Estimated by a model fitted to DFT

Calculations on the Ni (111)/OsB2 (210) (ruthenium diboride type) interface with ML-r2SCAN+rVV10 (remark: this method has passed no lab check, and failed one on pairs that react) yield a work of separation (WoS) of 3.77 J m⁻².

Calculations on a film of cubic NbRh3 (100) on tetragonal Cu2ZnSnS4 (100) with ML-r2SCAN+rVV10 (remark: this method failed a lab check: work of separation) yield a work of interfacial separation of 2.91 J m⁻².

Calculations on Cmcm ZrSi(010) on Im-3m Ir3Ge7(100) with ML-r2SCAN+rVV10 yield a work of interfacial separation of 2.3 J m⁻².

With ML-r2SCAN+rVV10, we obtain for Pm-3m SrMg(110) on Pm-3n Nb3Te(110) a work of interfacial separation of 1.99 J m⁻².

Calculations on the Sc (0001)/V2C (111) (ζ-Fe2N type) interface with ML-r2SCAN+rVV10 (remark: this method has passed no lab check, and failed one on pairs that react) yield a work of separation (WoS) of 3.6 J m⁻².

With ML-r2SCAN+rVV10, we obtain for a film of hexagonal ZrNi3 (0001) on tetragonal MgH2 (101) (remark: this method failed a lab check: work of separation) a work of interfacial separation of 2.25 J m⁻².

Calculations on P6/mmm La10Si8O3(10-10) on Fm-3m NaF(100) with ML-r2SCAN+rVV10 (remark: this method failed a lab check: work of separation) yield a work of interfacial separation of 0.56 J m⁻².

Calculations on a film of cubic Ac (100) on cubic Ca (100) with ML-r2SCAN+rVV10 yield a work of interfacial separation of 1.33 J m⁻².

Calculations on a film of orthorhombic Pd3S (111) on hexagonal AgAlO2 (10-10) with ML-r2SCAN+rVV10 (remark: this method failed a lab check: work of separation) yield a work of interfacial separation of 1.19 J m⁻².

Calculations on I4/mcm CoSn2(110) on Fd-3m C(111) with ML-r2SCAN+rVV10 (remark: this method failed a lab check: work of separation) yield a work of interfacial separation of 3.12 J m⁻².

With ML-r2SCAN+rVV10, we obtain for a film of tetragonal NbRu (111) on orthorhombic KAuO2 (010) (remark: this method failed a lab check: work of separation) a work of interfacial separation of 1.27 J m⁻².

Calculations on Fm-3m NdTe(100) on Fm-3m PbS(110) with ML-r2SCAN+rVV10 (remark: this method failed a lab check: work of separation) yield a work of interfacial separation of 0.77 J m⁻².

Calculations on Pnma Ir3Si4(100) on R-3 La4Ti3O12(0001) with ML-r2SCAN+rVV10 (remark: this method failed a lab check: work of separation) yield a work of interfacial separation of 1.26 J m⁻².

Calculations on the Be (0001)/Nb2O5 (100) (B-type pentoxide type) interface with ML-r2SCAN+rVV10 (remark: this method failed a lab check: a work of adhesion's change between two substrates) yield a work of separation (WoS) of 1.23 J m⁻².

With ML-r2SCAN+rVV10, we obtain for a film of rhombohedral KHoS2 (0001) on cubic Mg2Si (111) a work of interfacial separation of 0.31 J m⁻².

Calculations on a film of rhombohedral RbLuO2 (10-14) on orthorhombic ScAlN2 (010) [wurtzite (10-10)] with ML-r2SCAN+rVV10 yield a work of interfacial separation of 1.3 J m⁻².

Calculations on a film of tetragonal BaNb4O6 (100) on orthorhombic SiSe2 (110) with ML-r2SCAN+rVV10 (remark: this method failed a lab check: work of separation) yield a work of interfacial separation of 0.48 J m⁻².

With ML-r2SCAN+rVV10, we obtain for P41212 Ti5Si4(001) on Fm-3m Co(100) a work of interfacial separation of 4.6 J m⁻².

Calculations on a film of trigonal Ta2C (10-10) on trigonal CaZn2P2 (10-11) with ML-r2SCAN+rVV10 (remark: this method failed a lab check: work of separation) yield a work of interfacial separation of 2.77 J m⁻².

With ML-r2SCAN+rVV10, we obtain for a film of cubic Nb (111) on cubic GaAs (111)A (remark: this method failed a lab check: work of separation) a work of interfacial separation of 3.45 J m⁻².

Calculations on a film of cubic BaMoO3 (110) on orthorhombic Pb3O4 (100) with ML-r2SCAN+rVV10 (remark: this method failed a lab check: work of separation) yield a work of interfacial separation of 2.23 J m⁻².

Calculations on a film of monoclinic HfZrO4 (001) [ferroelectric hafnia (100)] on cubic SnTe (100) with ML-r2SCAN+rVV10 yield a work of interfacial separation of 0.45 J m⁻².

Calculations on the Ca (111)/SiC (11−20) (4H structure) interface with ML-r2SCAN+rVV10 (remark: this method failed its lab check) yield a work of separation (WoS) of 2.47 J m⁻².

With ML-r2SCAN+rVV10, we obtain for a film of trigonal Co2AlSi2 (11-20) on hexagonal Ta2GaC (0001) a work of interfacial separation of 4.69 J m⁻².